anti-ReO3-type sodium nitride, nitrogen vacancy by ML-HSE06 hybrid DFT (remark: further charges may be stable) => donor level (+1/0) above E<sub>v</sub> 0.9 eV
amorphous Si67Al21Y12 oxynitride with 5% N by an ML model of a learned potential => density ρ 2.7 g/cm^3
PrNdSb in I4/mmm by ML-r2SCAN meta-GGA => ρ(300 K) 58 micro-ohm cm
La2Zr2S7 in C2/m, La on Zr's site, in the growth that favours it most by ML-r2SCAN with HSE06 band edges (remark: further charges may be stable) => defect formation enthalpy with the Fermi energy at midgap 1.1 eV